Estimates, from a fitted model

For each compound: ML-estimated lattice thermal conductivity [W/mK]; ML-estimated thermal conductivity k [W m⁻¹ K⁻¹]
Mg(P2Ni3)2: 3.21 9.6
Cu0.0075Li0.0025Bi2Te2Se: 0.90 0.85
InCu0.12Ag0.88Te2: 1.23 1.35